Surrogate-model predictions

## cubic TaN (100)/GeSb2Te4 (0001) junction
surrogate r2SCAN+rVV10 results
remark: this method failed a lab check: work of separation
ideal work of separation (W_sep): 0.86 J m-2

## Au (110)/ZrB12 (110) junction
surrogate r2SCAN+rVV10 results
ideal work of separation (W_sep): 3.15 J m-2

## ScPt (110)/Ni3P (101) junction
surrogate r2SCAN+rVV10 results
ideal work of separation (W_sep): 3.06 J m-2

## TiN (100)/Ba3SnO (100) junction
surrogate r2SCAN+rVV10 results
ideal work of separation (W_sep): 0.97 J m-2